Learned estimates of DFT results for real and hypothetical materials (not first-principles results):

[ML-r²SCAN] Sr4SnSe2S3 in R-3m: estimated band gap = 1.98 eV
[ML-r2SCAN+rVV10] LaY₅Sb₆ in C2/m: shear modulus of elasticity = 38.9 GPa
[ML-r2SCAN+rVV10 with HSE06 band edges] R32 Ni3S2(01-12) on P3121 B2O3(01-11) (remark: this method failed a lab check): n-type barrier height = 3.64 eV
[ML-r²SCAN] Zr₃P in I-4, (110) facet: surface formation energy = 1.82 J/m²
[ML-r²SCAN] Sc₅CoPd₂ in Pbam: bulk modulus B0 = 87 GPa
[ML-r²SCAN] CuMgOF₂ in P1, (001) facet: ionization energy = 5.89 eV
[ML-PBEsol] La8Ge3Rh6 in Pnma: bulk modulus B0 = 78 GPa
[ML-r2SCAN with HSE06 band edges] BaP2O6 in Pmna, interstitial O (remark: further charges may be stable): (-1/0) charge transition level above the VBM = 2.88 eV
[an ML model of a learned potential] amorphous Ge₂₅Sb₁₃Te₄₄Se₁₈ (at.%): mass density (ρ) = 5.25 g/cm^3
[ML-r²SCAN] NaLaTa2O7 in P-1: r2SCAN high-frequency relative permittivity = 4.29
[ML-r2SCAN+rVV10] AgAlSeS in Cc, at T = 300 K: lattice thermal conductivity without isotope scattering = 0.76 W/(m·K)
[ML-r2SCAN+rVV10] Ag(001) on LaPO4(001) (monazite structure) (remark: this method failed a lab check): reversible work per unit area to separate the interface into two free surfaces = 0.60 J/m²
[ML-HSE06] magnesium sulfide in P6₃mc, (10-10) facet, from the bulk band edges: ionization energy = 7.25 eV
[ML-r2SCAN+rVV10] L21 Co₂MnGe(110) grown on orthorhombic Li₂PdO₂(001) (remark: this method failed a lab check): work per unit area to separate the interface into two free surfaces = 1.00 J/m²
[ML-r²SCAN] PbZr7O16 in P1: ε(0) = 24.2
[ML-r2SCAN+rVV10] C₃Cs₆BrNaO₄ in P2₁/c: hole mass = 9.9 m₀
[ML-r²SCAN] Cs₂KGdBr₆ in Fm-3m: estimated band gap = 3.77 eV
[ML-r2SCAN+rVV10] fcc Au(111) grown on cubic MgAu(110) (remark: this method failed a lab check): work per unit area to separate the interface into two free surfaces = 2.29 J/m²
[an ML model of a dielectric-dependent hybrid + spin-orbit coupling] LaLuO3/SrZr0.25Ti0.75O3 on SrZrO3(001) (remark: this method failed a lab check): valence-band offset (LaLuO₃ minus SrZr₀.₂₅Ti₀.₇₅O₃) = 0.08 eV
[ML-HSE06] amorphous Si51Al42Ta7 oxide (remark: a learned potential made the glass): estimated Eg (with band tails) = 5.41 eV
[ML-r²SCAN] La8AlAg8 in C2/m: bulk modulus B0 = 50.8 GPa
[ML-r2SCAN with hybrid band edges] a-La₀.₈Al₀.₂O₁.₅/GaAs stack (remark: a learned potential made the glass; this method failed a lab check): conduction band discontinuity (La₀.₈Al₀.₂O₁.₅ relative to GaAs) = 2.13 eV
[ML-r2SCAN+rVV10 with HSE06 band edges] film of tetragonal AlGaAs₂(001) [zincblende (100)] on orthorhombic SrBi₂Ta₂O₉(100): valence-band offset (AlGaAs₂ minus SrBi₂Ta₂O₉) = 2.76 eV
[ML-r²SCAN] amorphous Na₂O–Ta₂O₅–ZrO₂ (83.8 mol% Na₂O, 6.7 mol% Ta₂O₅, 9.5 mol% ZrO₂) (remark: a learned potential made the glass): DC dielectric constant = 9.9
[ML-r2SCAN with HSE06's shift] amorphous In₄Si₁₅Se₈₁ (at.%) (remark: a learned potential made the glass; this method failed a lab check): estimated Tauc-plot optical bandgap = 1.61 eV
[ML-RPBE] YNi7Sb2 in R32, (10-14) surface: ΔE_ads(CO) at the RPBE level = -1.89 eV
[ML-r²SCAN] Cu₃Ni₂O₅ in I4/mmm: estimated band gap = 0.04 eV
[ML-r2SCAN+rVV10 with HSE06 band edges] P42/mnm CrO2(100) on P4/mbm RbAlF4(100), fit 2 (remark: this method failed a lab check): n-type barrier height = 5.35 eV
[ML-r²SCAN] strontium zinc silicate in P-42₁m, (101) facet, from the bulk band edges: ionization energy = 6.36 eV
[ML-r²SCAN] TiNi₆B₃Mo₂ in P6/mmm: bulk modulus B0 = 261 GPa
[ML-r2SCAN+rVV10] Ag₃AlSe₃ in P2₁/c: conduction-band effective mass = 0.175 m₀
[ML-r²SCAN] amorphous Si₀.₉₅Mg₀.₀₅O₀.₈₈N₀.₇₂ (remark: a learned potential made the glass): DC dielectric constant = 6.24